Predictions of a model fitted to DFT (not first-principles results):

Q: What does ML-r²SCAN+rVV10 give for a neutral vacancy on the tellurium sublattice in NaBiTe2 [R-3m] (Te-rich conditions)?
A: The formation enthalpy is 2.22 eV.

Task: estimate the ML-r²SCAN+rVV10 result for C4N2S2BrI [Pnma].
Answer: effective mass of a hole (m*h) 2.41 m₀